Estimates, from a fitted model

For each compound: ML-estimated volume modulus [GPa]; ML-estimated formation enthalpy [eV per atom]; ML-estimated total thermal conductivity [W/(m K)]
V0.92Mo0.08O2: 160, -2.46, 2.88
Bi1.26Sb0.74Te3: 37, -0.14, 1.24
KRu2O6: 80, -1.15, 4.56
Zn0.6Mn0.4: 90, -0.11, 17.3
NaCaAsF8: 27, -2.98, 1.51
MgMn2S4: 64, -1.08, 2.54
Ba2Sb2O7: 130, -2.40, 2.98
La2Mn2O7: 160, -2.90, 3.43